# ML estimates

When amorphous Y75Li25 oxide is calculated with ML-DFT (r2SCAN) (remark: a learned potential made the glass), the static dielectric constant is 16.7.

When a neutral missing O atom in MnSi2O6 (P-1) (O-rich growth conditions) is calculated with ML-DFT (r2SCAN), the formation energy is 2.53 eV.

We ran ML-r2SCAN+U on the (001) surface of MgCu2GeO4 (P2/c) and found that its surface energy is 1.01 J/m2.

When RhAl7La24O48 (Cm) is calculated with ML-DFT (r2SCAN), the formation energy is -3.54 eV/atom.

When substitutional vanadium on the Ta site in TaInSr2O6 (C2/m) (under the most favorable growth conditions for the defect) is calculated with ML-r2SCAN with HSE06 band edges (remark: further charges may be stable), the formation energy with Fermi level in mid gap is 0.76 eV.

When SnSc2K2Se6 (C2/m) is calculated with ML-r2SCAN+rVV10, the mean electron effective mass is 0.69 m_e.

We ran ML-DFT (r2SCAN) on amorphous SiO2/HfO2 with an oxide layer of 75% Be and 25% Mn (remark: a learned potential made the glass; this method failed a lab check; the HfO2 is largely crystalline) and found that its threshold shift is 0.054 V.

We ran an ML model of a learned potential on amorphous YSiTiOxNy (Y:Si:Ti = 47:46:7, O:N = 86:14) and found that its density is 3.96 g/cm³.

When Sr2SiS4 (Pnma) is calculated with ML-hybrid DFT (HSE06), the electronic permittivity is 3.87.

We ran ML-r2SCAN+rVV10 on BrH4Y(C2O4)(SeO4)·H2O (P21/c) and found that its estimated band gap is 3.72 eV.

We ran ML-DFT (r2SCAN) on the (100) surface of AcBa3 (I4/mmm) and found that its work function is 2.37 eV.

We ran ML-r2SCAN+rVV10 on the (01-1) surface of Ni5Rb6Cs4As10O35 (P1) and found that its ionization energy is 4.82 eV.